Neural-network predictions for known or invented materials

Formula, Space group, Functional, Remark, Result
Pt host with C solute at T = 850 K, -, ML-DFT (r2SCAN), -, grain boundary segregation free energy -0.31 eV
Cu₃Au(111) coating on wurtzite-structured GaN(112̄0), -, ML-r2SCAN+rVV10, this method failed a lab check, W_sep 1.68 J/m^2
Y₄NiTe, No. 62, ML-DFT (r2SCAN), -, Drude plasma frequency calculated with r2SCAN 1.73 eV
Ir₂HfMg, No. 225, ML-hybrid DFT (HSE06), -, estimated band-gap energy 0.00 eV